Machine-learning estimates

face-centered cubic Au(111)/hexagonal InGaO3(10-10) stack by ML-r2SCAN+rVV10 with HSE06 band edges (remark: this method failed a lab check) => electron barrier height 0.92 eV
NiPTa in P-62m by ML-r2SCAN+rVV10 => modulus of rigidity (G) 104 GPa
Fe8MoN22Sr7 in P1 by ML-r2SCAN => modulus of rigidity (G) 35.4 GPa
marcasite-type OsSb2(110) on a hexagonal Hf5Al3N(10-10) substrate by ML-r2SCAN+rVV10 (remark: this method failed a lab check) => ideal work of separation (W_sep) 2.56 J m-2